Predictions of a model fitted to DFT for real and hypothetical materials.

When amorphous Nb62Ba24Si14 oxide is calculated with ML-r2SCAN+rVV10 (remark: a learned potential made the glass), the formation energy per atom (E<sub>form</sub>) is -3.02 eV per atom.
When amorphous Zn71Ca18In11 oxide is calculated with ML-r2SCAN+rVV10 (remark: a learned potential made the glass), the formation energy per atom (E<sub>form</sub>) is -1.83 eV per atom.
We ran ML-r2SCAN+rVV10 on C<sub>60</sub>Si<sub>13</sub>N<sub>15</sub>H<sub>12</sub> glass (3.048 g/cm3) (remark: a learned potential made the glass) and found that its formation energy per atom (E<sub>form</sub>) is 0.18 eV per atom.
We ran ML-r2SCAN+rVV10 on amorphous Bi29Al52H19 at 1.748 g/cm³ (remark: a learned potential made the glass) and found that its formation energy per atom (E<sub>form</sub>) is -0.03 eV per atom.
We ran ML-r2SCAN+rVV10 on Si<sub>75</sub>H<sub>17</sub>C<sub>8</sub> glass (2.196 g/cm3) (remark: a learned potential made the glass) and found that its formation energy per atom (E<sub>form</sub>) is 0.23 eV per atom.
We ran ML-r²SCAN on glassy Fe<sub>86</sub>B<sub>10</sub>Ni<sub>4</sub> (remark: a learned potential made the glass) and found that its formation energy per atom (E<sub>form</sub>) is 0.08 eV per atom.
When 52Ga<sub>2</sub>O<sub>3</sub>–26SiO<sub>2</sub>–10.6Ta<sub>2</sub>O<sub>5</sub>–11.4HfO<sub>2</sub> glass (mol%) is calculated with ML-r2SCAN+rVV10 (remark: a learned potential made the glass), the formation energy per atom (E<sub>form</sub>) is -2.44 eV per atom.
We ran ML-r2SCAN+rVV10 on Zr<sub>48</sub>Si<sub>52</sub> glass (2.547 g/cm3) (remark: a learned potential made the glass) and found that its formation energy per atom (E<sub>form</sub>) is -0.49 eV per atom.
We ran ML-r2SCAN+rVV10 on 40.8In<sub>2</sub>O<sub>3</sub>–59.2TiO<sub>2</sub> glass (mol%) (remark: a learned potential made the glass) and found that its formation energy per atom (E<sub>form</sub>) is -2.53 eV per atom.
When Si<sub>0.69</sub>Y<sub>0.31</sub>O<sub>0.167</sub>N<sub>1.119</sub> glass is calculated with ML-r2SCAN+rVV10 (remark: a learned potential made the glass), the formation energy per atom (E<sub>form</sub>) is -1.59 eV per atom.
When As<sub>25</sub>P<sub>69</sub>Bi<sub>6</sub> glass is calculated with ML-r2SCAN+rVV10 (remark: a learned potential made the glass), the formation energy per atom (E<sub>form</sub>) is 0.10 eV per atom.
When glassy W<sub>32</sub>Ni<sub>35</sub>P<sub>13</sub>B<sub>20</sub> is calculated with ML-r²SCAN (remark: a learned potential made the glass), the formation energy per atom (E<sub>form</sub>) is -0.08 eV per atom.
When glassy Fe<sub>46</sub>Hf<sub>42</sub>Ta<sub>12</sub> is calculated with ML-r²SCAN (remark: a learned potential made the glass), the formation energy per atom (E<sub>form</sub>) is 0.07 eV per atom.
We ran ML-r2SCAN+rVV10 on 46.6Ta<sub>2</sub>O<sub>5</sub>–47.3ZrO<sub>2</sub>–6.1La<sub>2</sub>O<sub>3</sub> glass (mol%) (remark: a learned potential made the glass) and found that its formation energy per atom (E<sub>form</sub>) is -3.29 eV per atom.
We ran ML-r²SCAN on amorphous Al58B24P18 (remark: a learned potential made the glass) and found that its formation energy per atom (E<sub>form</sub>) is -0.07 eV per atom.
We ran ML-r2SCAN+rVV10 on amorphous Te46Hf35Co19 oxide (remark: a learned potential made the glass) and found that its formation energy per atom (E<sub>form</sub>) is -2.15 eV per atom.
When amorphous Fe72B17Zr8Hf3 is calculated with ML-r²SCAN (remark: a learned potential made the glass), the formation energy per atom (E<sub>form</sub>) is 0.00 eV per atom.
When amorphous Cu66Ge19Ti15 oxide is calculated with ML-r2SCAN+rVV10 (remark: a learned potential made the glass), the formation energy per atom (E<sub>form</sub>) is -1.71 eV per atom.
We ran ML-r2SCAN+rVV10 on amorphous Si79Al11Zr10 oxide (remark: a learned potential made the glass) and found that its formation energy per atom (E<sub>form</sub>) is -3.04 eV per atom.
We ran ML-r²SCAN on glassy Al<sub>76</sub>Hf<sub>24</sub> (remark: a learned potential made the glass) and found that its formation energy per atom (E<sub>form</sub>) is -0.15 eV per atom.
When amorphous Pb55Ti45 oxide is calculated with ML-r2SCAN+rVV10 (remark: a learned potential made the glass), the formation energy per atom (E<sub>form</sub>) is -2.39 eV per atom.
We ran ML-r2SCAN+rVV10 on amorphous In45Ta31Hf24 oxide (remark: a learned potential made the glass) and found that its formation energy per atom (E<sub>form</sub>) is -2.74 eV per atom.
When 52BaO–48HfO<sub>2</sub> glass (mol%) is calculated with ML-r2SCAN+rVV10 (remark: a learned potential made the glass), the formation energy per atom (E<sub>form</sub>) is -3.46 eV per atom.
When Ag<sub>30</sub>S<sub>43</sub>Te<sub>27</sub> glass is calculated with ML-r2SCAN+rVV10 (remark: a learned potential made the glass), the formation energy per atom (E<sub>form</sub>) is 0.04 eV per atom.
When Hf<sub>57</sub>O<sub>25</sub>Si<sub>18</sub> glass (2.700 g/cm3) is calculated with ML-r2SCAN+rVV10 (remark: a learned potential made the glass), the formation energy per atom (E<sub>form</sub>) is -1.31 eV per atom.
When Mg<sub>29</sub>Si<sub>6</sub>As<sub>41</sub>Bi<sub>24</sub> glass is calculated with ML-r2SCAN+rVV10 (remark: a learned potential made the glass), the formation energy per atom (E<sub>form</sub>) is -0.26 eV per atom.
When Si<sub>0.43</sub>La<sub>0.37</sub>B<sub>0.2</sub>O<sub>1.447</sub>N<sub>0.179</sub> glass is calculated with ML-r2SCAN+rVV10 (remark: a learned potential made the glass), the formation energy per atom (E<sub>form</sub>) is -3.02 eV per atom.
We ran ML-r²SCAN on B<sub>73</sub>Ta<sub>19</sub>Ti<sub>8</sub> glass (remark: a learned potential made the glass) and found that its formation energy per atom (E<sub>form</sub>) is -0.36 eV per atom.
We ran ML-r2SCAN+rVV10 on amorphous Ge66Co34 oxynitride with 8% N (remark: a learned potential made the glass) and found that its formation energy per atom (E<sub>form</sub>) is -1.63 eV per atom.
When amorphous Al60In27Ni7Si6 oxide is calculated with ML-r2SCAN+rVV10 (remark: a learned potential made the glass), the formation energy per atom (E<sub>form</sub>) is -2.71 eV per atom.
We ran ML-r2SCAN+rVV10 on amorphous Mg91Zr9 oxide (remark: a learned potential made the glass) and found that its formation energy per atom (E<sub>form</sub>) is -2.94 eV per atom.
When 63.6La<sub>2</sub>O<sub>3</sub>–30.5HfO<sub>2</sub>–5.9Sc<sub>2</sub>O<sub>3</sub> glass (mol%) is calculated with ML-r2SCAN+rVV10 (remark: a learned potential made the glass), the formation energy per atom (E<sub>form</sub>) is -3.72 eV per atom.